However they are worded, all statements below give machine-learned estimates of the named method's results, not calculations or measurements. Some random noise has been added.

For the impurity-modified work of separation of the Bi(0001)/YOF(0001) (rhombohedral oxyfluoride structure) junction incorporating 1.1e15 atoms/cm² of B (remark: not checked against measurements), ML-predicted r2SCAN yields 0.1 J/m².
The entry for a layer of Ru(0001) on a substrate of LiAlO2(100) (γ-LiAlO2 structure) with 13.5 atoms of C per square nanometre sandwiched between them (remark: this method failed a lab check: a work of adhesion's change between two substrates) records the ML-predicted r2SCAN+rVV10 relaxed work of separation as about 0.20 J/m2.
The short answer is that the ML-predicted r2SCAN+rVV10 relaxed work of separation (cost per unit area of detaching the film, with the impurity on the more favourable face) for the Ti(0001)-on-rutile-type SnO2(110) interface carrying Mg at a coverage of 0.58 ML (remark: this method failed a lab check: a work of adhesion's change between two substrates) is about 4.98 J/m².
The value we adopt for the ML-predicted r2SCAN+rVV10 relaxed interfacial work of separation of the Ga(010)-on-MgF2(100) (rutile structure) interface carrying 2.7e14 atoms/cm² of H (remark: this method failed a lab check: a work of adhesion's change between two substrates) is 0.3 J/m2.
Q: What is the ML-predicted r2SCAN+rVV10 relaxed work of separation (cost per unit area of detaching the film, with the impurity on the more favourable face) for FeB-type TiSi(210) covered first with F impurities at 6.2e14 cm⁻² and then with Sb(0001) (remark: this method has passed no lab check, and failed one on pairs that react)? A: 0.4 J/m².
For the relaxed separation work (lower of the values for leaving the impurity on the film or on the substrate) for Ti-ended TiB2(0001) (aluminium diboride structure) coated with TiN(001), with C impurities at 8.4e14 cm⁻² at the boundary (remark: not checked against measurements), the ML-predicted r2SCAN value is 1.3 J/m2.
For an interface holding 10.3 atoms/nm² of C between Ta(110) and bixbyite-type Sc2O3(110) (remark: this method failed a lab check: a work of adhesion's change between two substrates), the ML-predicted r2SCAN+rVV10 relaxed separation work (lower of the values for leaving the impurity on the film or on the substrate) is 1.08 J/m².
The value we adopt for the ML-predicted r2SCAN+rVV10 separation energy per unit area (after relaxation, impurity kept on the side that minimizes the energy) of W(110) deposited over a sheet density of 7.2e14 Si atoms per cm² on rock salt-type NaF(001) (remark: this method failed a lab check: a work of adhesion's change between two substrates) is about 0.4 J/m².
Estimated work of separation (relaxed separated slabs minus the joined interface, per unit area, with the impurity on its preferred side) for an overlayer of Ni(111) on RuO2(110) (rutile structure) with a sheet density of 1.0e15 C atoms per cm² at the buried interface (remark: this method has passed no lab check, and failed one on pairs that react) (ML-predicted r2SCAN+rVV10): 2.29 J/m2.
In this work, the work of separation after relaxation for Cu(001) in contact with TiSi-ended Ti5Si3(0001) (Mn5Si3 structure) across an interface containing 1.0e15 N atoms per square centimetre (remark: not checked against measurements) at the ML-predicted r2SCAN level is about 1.2 J/m2.
For a system consisting of the TiN(001)/Ru-ended RuSi(111) (caesium chloride structure) boundary decorated with 11.6 Cl atoms per square nanometre (remark: this method has passed no lab check, and failed one on pairs that react), the ML-predicted r2SCAN+rVV10 relaxed separation work is 1.53 J/m2.
If you need the work of separation (relaxed separated slabs minus the joined interface, per unit area, with the impurity on its preferred side) for In(101) on MoN(0001) (δ-MoN structure) with 1 ML of N where the two meet (remark: not checked against measurements), ML-predicted r2SCAN gives 0.3 J/m2.
